Approximate values: calculated results with some random noise added.

With exchange and correlation described by approximate hybrid DFT (HSE06), the energy change on moving the impurity from the main interface site to the As site in the bulk of In0.5Al0.5As for substitutional Sb on the As or P site at the In0.5Al0.5As/InP(001) heterointerface (1.43×10¹⁴ cm⁻²) is about 0.03 eV.
The value we adopt for the approximate dielectric-dependent hybrid+SOC VBO (first layer − the second layer) of the β-In0.5Al0.5GaO3/β-Ga2O3 interface, (001) orientation, at the in-plane lattice constant of β-Al1.25In0.5Ga0.25O3 (remark: this method failed a lab check: barrier for holes) is about 0.36 eV.
The value we adopt for the approximate hybrid DFT (HSE06) E(solute at interface) − E(solute in bulk Si0.75Ge0.25) of Si0.75Ge0.25 on (001) Si with Be substitution for either Ge or Si at the interface (1.69×10¹⁴ cm⁻²) (remark: the alloy is an ordered stand-in) is 0.10 eV.
Property: E(solute at interface) − E(solute in bulk In0.25Ga0.75As); system: the In0.25Ga0.75As/GaAs(001) heterostructure with an interfacial As atom replaced by Te (1.56×10¹⁴ cm⁻²); approximate DFT (r2SCAN) value: about 0.1 eV.
At the approximate hybrid DFT (HSE06) level, the barrier to migration along the (0 0 1) plane for migration of the Pd interstitial in YOF (R-3m, rhombohedral, q = 0) is about 1.6 eV.
In the case of an In vacancy neighboring In-site Si (V_In–Si_In) in bixbyite In2O3, the metastable trap depth E_c − E_t (-1/-2) from approximate hybrid DFT (HSE06) is about 1.26 eV.
Question: For a BaHI(001)/SnSe(010) [Cmcm] heterostructure, what is the CBO (film − the substrate) in approximate r2SCAN+rVV10 with HSE06 band edges? Answer: 1.03 eV.
The predicted VBO (first layer − the second layer) for the InP0.375As0.625/Ga0.9375Al0.0625Sb interface, (001) orientation, at the in-plane lattice constant of GaSb, using approximate HSE06+SOC, is about -0.65 eV.
When the GaP/GaAs0.0625P0.875Sb0.0625 interface, (001) orientation, at the in-plane lattice constant of GaP is treated with approximate HSE06+SOC, the CBO (second layer − the first layer) is about 0.0 eV.
In approximate hybrid DFT (HSE06), the trap level E_t − E_v (+1/0) associated with Hf-site Sn neighboring Hf-site Lu (Sn_Hf–Lu_Hf) in baddeleyite-type HfO2 is 0.33 eV.
